Estimates for ideal, clean interfaces

cubic ZrIr3(100) on tetragonal ZnGeP2(110)
functional: surrogate r²SCAN+rVV10
remark: this method failed a lab check: work of separation
work of separation: 3.89 J/m^2

Hf(0001) on ZrSi(111) (FeB structure)
functional: surrogate r²SCAN+rVV10
remark: this method has passed no lab check, and failed one on pairs that react
work of separation: 3.45 J/m^2